We used a machine-learned model to estimate what the named method would give for every value below; these are not calculations or measurements. Some random noise has been added.

Property: E_bind for neutral pair from neutral constituents (positive if bound); system: the Nb_B–Ru_i complex in BN (F-43m, No. 216); estimated HSE06 value: about 0.62 eV.
The estimated HSE06 number for the overall cluster binding energy (all species neutral, positive when more stable than the fully separated parts) of the vacancy-dopant cluster Se2SnV in diamond cubic Si (Fd3̄m, cubic) is 6.61 eV.
If you need the binding energy of the complex (neutral pair from neutral constituents, energy cost of separating the pair) for a missing Zr atom adjacent to a substitutional In impurity at the Zr site (v<sub>Zr</sub>–In<sub>Zr</sub>) in monoclinic ZrO<sub>2</sub>, estimated HSE06 gives -0.2 eV.
If you need the work of separation after relaxation for YOF (0001) covered first with 10.7 atoms/nm² of fluorine and then with Co (0001) (remark: this method failed a lab check: a work of adhesion's change between two substrates), estimated r2SCAN+rVV10 gives about 0.4 J/m2.
Here the capture energy (drop in energy on adding one neutral interstitial to the neutral cluster) for a vacancy decorated with three Sn on adjacent substitutional sites in diamond-cubic Ge (Fd-3m) with an extra chromium atom between lattice sites attached is given by estimated HSE06 as about 1.9 eV.
For the segregation energy (energy change on moving the dopant from inside the semiconductor to its most stable interface site) of the Cu_i defect at the interface between Ti3Sb and Si (001) (remark: an idealized interface), estimated r2SCAN yields about -1.81 eV.
The table lists the estimated r2SCAN+rVV10 separation energy per unit area (after relaxation, impurity kept on the side that minimizes the energy) for Pb (111) on NaCl (110) with phosphorus at 1.10 monolayer coverage trapped beneath the film (remark: this method failed a lab check: a work of adhesion's change between two substrates) as 0.28 J/m2.
Estimated HSE06 predicts the E_bind (energy released on pairing) for neutral pair from neutral constituents for a Be–Ru defect pair (Be_Ge–Ru_i) in α-Ge to be 1.80 eV.
For Sr-site La complexed with Sr-site Zn in tetragonal TiSrO3 (I4/mcm, tetragonal), estimated HSE06 gives the binding energy (positive if they attract) (between neutral defects) as about 0.76 eV.
Note on the ZrGe (FeB type)/SiGe (110) heterointerface hosting the Mn_i defect (remark: an idealized interface): dopant segregation energy with estimated r2SCAN is -2.5 eV.
Note that the estimated r2SCAN segregation energy per atom (most stable interface position minus a position inside the semiconductor) for the boron interstitial at the interface of Ge (001) with an overlayer of Li (remark: an idealized interface) is -3.2 eV.
Estimated film-substrate work of separation (including relaxation, with the impurity remaining on the surface where it is more stable) for AgMg (110) on bixbyite-type In2O3 (110) with 7.6e14 oxygen atoms per square centimetre between them (remark: not checked against measurements) (estimated r2SCAN): 1.22 J/m2.
